Estimates, from a fitted model

Columns: ML-estimated fundamental gap [eV]; ML-estimated bulk modulus K [GPa]
RbGeS2: 2.94, 19.2
K2TeMoO7: 3.49, 40.1
Mg2W3O8: 1.66, 169
Hg4SI6: 2.34, 16.4
GaS0.91Se0.09: 2.56, 35.0
RbLu0.99In0.01Se2: 3.20, 41.6
rubidium calcium tribromide (RbCaBr3): 6.45, 17.7
CsCl3 (Pnma): 3.49, 8.9
EuFe2BiO6: 1.89, 139
Re0.01MoSe1.99: 1.43, 45.3
Be3VO5F: 3.75, 79
Gd2NI3: 3.06, 27.5
In0.4B1.6O3: 5.23, 105
Ca3Ti2O5F4: 3.57, 103
CrSnO4: 1.53, 207
Ag4As2SeO6: 2.19, 56
AgGd0.03Lu0.97W2O8: 3.44, 123
RbBi0.9Ce0.1I4O12: 3.36, 31.6
LaNaTiO4: 4.05, 109
Ge0.95In0.038Y0.002Ga0.04Te: 0.71, 35.9
ErBr2.82Cl0.18: 4.99, 18.8
La4GaSbS9: 2.27, 56
GaSSbZn: 1.34, 65
Ce3Ag0.729Rb0.081SnS7: 1.94, 59